# Machine-learning estimates for real and hypothetical materials (not simulated directly)

ML-RPBE gives ThMn₃Co₉N₂ (118) (space group I4̄m2) an E_ads of OH (RPBE) of -1.09 eV.